Machine-learning estimates, not calculations

ML-estimated r2SCAN+rVV10 run on Bi(0001)–corundum-structured In2O3(11−20) interface (remark: this method failed a lab check: a work of adhesion's change between two substrates) finished: work of separation = 0.52 J/m²
ML-estimated r2SCAN+rVV10 run on Pt(001) on WSi2(001) (molybdenum disilicide structure) (remark: this method has passed no lab check, and failed one on pairs that react) finished: work of separation = 5.25 J/m²